A machine-learned model estimated all of the following values to approximate the stated functional; they are not calculations or measurements. Some random noise has been added.

ML-r2SCAN puts the interfacial dopant segregation energy for Zr at an interstitial site at the plane of contact between GdSi2 and Si(110) (remark: an idealized interface) at -2.8 eV.
The ML-HSE06 number for the capture energy (drop in energy on adding one neutral interstitial to the neutral cluster) of one F atom in an interstitial position attached to the vacancy-dopant cluster SiV in Ge is about 2.51 eV.
According to ML-r2SCAN, the segregation energy (minimum dopant energy over interface sites minus its energy within the semiconductor) for P at a site normally held by Si at the interface between Hf5Ga3 (relaxed from COD 1523286) and Si(001) (remark: an idealized interface) equals -1.5 eV.
The value we adopt for the ML-HSE06 pair dissociation energy (energy needed to split the neutral pair into isolated neutral defects) of the nearest-neighbour configuration of one W atom in an interstitial position and a single Te atom replacing Si in Si (Fd-3m) is 0.36 eV.
Estimated relaxed film-substrate work of separation for a film of Ti(0001) on rock salt-type HfC(001) with 0.20 ML of C at the interface (remark: this method has passed no lab check, and failed one on pairs that react) (ML-r2SCAN+rVV10): 3.5 J/m².
The ML-HSE06 value of the pair dissociation energy (energy needed to split the neutral pair into isolated neutral defects) for substitutional N on the As site and the Zn_Al substitutional defect side by side in zinc-blende AlAs is about 0.97 eV.
The predicted neutral binding energy (referenced to the two isolated neutral defects, positive if pairing is favoured) for the nearest-neighbour configuration of the Cl_O substitutional defect and one Sc atom in an interstitial position in litharge-type SnO, using ML-HSE06, is about -0.2 eV.
